formula	space group	case	method	isotopically pure lattice thermal conductivity [W/(m K)]
ErAuSn	F-43m, #216	T/K = 300	ML-r²SCAN	8